Estimates from a network trained on simulations for materials that may not exist:

formula; space group; case; method; remark; result
trigonal MnS2; #164; -; ML-r2SCAN+rVV10; -; absorption of a small sphere in water (400 to 700 nm) 14.0 μm²/μm³
Sr8PdCoAl2; P2/m; -; ML-r2SCAN; -; rms Fermi velocity 2.55 ×10⁵ m/s
tetragonal Fe6Cu; #129; -; ML-r2SCAN; -; magnetisation 2.232 T
RbKCrO4; P31c; -; ML-r2SCAN; -; vibrational free energy (100 K) 55.7 meV/atom
rhombohedral Hf2Rh3Bi2; #166; -; ML-r2SCAN; -; transverse sound speed 1.57 km/s
VP2S7; C2; -; ML-r2SCAN+rVV10; -; Debye temperature 252 K
triclinic C40H24F4N2O8Ru2; #2; -; ML-r2SCAN+rVV10; -; density 1.85 g/cm³
melt-quenched amorphous TeO2–BaO (79 mol% TeO2, 21 mol% BaO); -; -; ML-r2SCAN with HSE06's shift; "a learned potential made the glass; this method failed a lab check"; refractive index at 633 nm 2.053
tetragonal K3Rb9Ti2Ru6O28; #139; -; ML-r2SCAN; -; largest atomic moment 0.88 μB
monoclinic Sr2V2O7; #12; vanadium-site Ni, growth conditions giving the lowest defect formation energy; ML-r2SCAN with HSE06 band edges; further charges may be stable; formation energy with Fermi level at valence band top (charge +2) 1.84 eV
YAsF8; P21/m; -; ML-r2SCAN; -; distance to the next valence band 0.002 eV
NaH2SI; Pmma; -; ML-r2SCAN+rVV10; -; distance to the next valence band 0.007 eV
monoclinic Fe4H5(NH)(NH2); #8; -; ML-r2SCAN; -; cohesive energy 3.36 eV/atom
monoclinic Pb2TiS4; #14; -; ML-r2SCAN; -; cohesive energy 4.12 eV/atom
tetragonal K7Ag4; #139; -; ML-r2SCAN; -; least unscreened plasma energy over polarisations 1.98 eV
anti-ThCr2Si2-type La2BiO2(103)/triclinic HfZrO4(001) [baddeleyite (001)] interface; -; -; ML-r2SCAN+rVV10 with HSE06 band edges; this method failed a lab check; hole barrier 4.24 eV
cubic Ba2LaRuO6; #225; -; ML-r2SCAN; -; log moment slope with log volume 0.16
CeCo2Zn10; Cmcm; -; ML-r2SCAN; -; states at the Fermi level 0.447 per eV per atom
MgCu4Au; F-43m; -; ML-r2SCAN; -; Young's modulus 127 GPa
rhombohedral Ca3Y3AgS8; #166; -; ML-r2SCAN; -; elastic constant (C11) 116 GPa
Sc6FeBr10; P-1; -; ML-r2SCAN+rVV10; -; log moment slope with log volume 1.02
AgScSe2; R-3m; -; ML-r2SCAN; -; hole mass (along c) 0.50 m_e
Pt3Sn(111)/HfSiO4(100); -; -; ML-r2SCAN+rVV10; this method failed a lab check; contact angle 121 degrees
monoclinic Ag2Ta4O11; #9; -; ML-r2SCAN; -; hole mass (along c) 4.0 m_e
tetragonal Nb3BSb; #75; -; ML-r2SCAN; -; states at Fermi level 0.451 per eV per atom
trigonal TiAlCo2; #164; -; ML-r2SCAN; -; Debye temperature 591 K
trigonal Nb3Co4Ga2; #164; -; ML-r2SCAN; -; interband ε2 (0.5 eV) 35.7
tetragonal CdAl2Se4; #83; -; ML-r2SCAN; -; Debye temperature of the mean phonon frequency 352 K
hexagonal CaYSc2C4; #194; -; ML-r2SCAN; -; interband ε2 (5 eV) 5.63
triclinic NaTl2In3F12; #2; -; ML-r2SCAN; -; estimated least direct gap 4.45 eV
orthorhombic Cu5Ni2Ga; #38; -; ML-r2SCAN; -; spin polarisation at Fermi level -7 %
trigonal CaAlSiH; #156; -; ML-r2SCAN + SOC; -; valence spin splitting 0.06 meV